Estimates from a network trained on simulations (not first-principles results).

With ML-GW (G0W0@r2SCAN), we obtain for monoclinic IrSbSe$_4$ [No. 14] a predicted band gap of 0.95 eV.
Calculations on monolayer MoSSe (Se side down) on HfSiS with ML-r2SCAN+rVV10 yield a unrelaxed work of separation of 0.30 J/m².
With ML-r2SCAN meta-GGA, we obtain for monoclinic Cu$_{10}$In$_7$ intermetallic [No. 12] a bulk modulus of 102 GPa.
With ML-r2SCAN+rVV10, we obtain for amorphous Al59Ba16Fe14Si11 oxide (remark: a learned potential made the glass) a formation energy of -3.10 eV/atom.
With ML-r2SCAN with HSE06 band edges, we obtain for a substitutional Ti impurity at the Ta site in orthorhombic CsTaB$_2$O$_6$ [No. 31] (growth conditions giving the lowest defect formation energy) (remark: further charges may be stable) a formation energy with Fermi level in mid gap of 0.61 eV.
With an ML model of a dielectric-dependent hybrid with spin–orbit coupling, we obtain for the junction between PbSnO$_3$ and KNbO$_3$ on a (001) GdScO$_3$ substrate (remark: this method failed a lab check) a hole barrier from the first layer into the second of 0.46 eV.
With ML-HSE06 hybrid DFT, we obtain for trigonal RbLiMn$_2$Tl$_2$Cl$_9$ [No. 164] a predicted band gap of 0.05 eV.
Calculations on a KNbO$_3$(010)/Cu$_3$NbS$_4$(110) heterostructure with ML-r2SCAN+rVV10 with HSE06 band edges yield a valence offset (film less substrate) of -2.45 eV.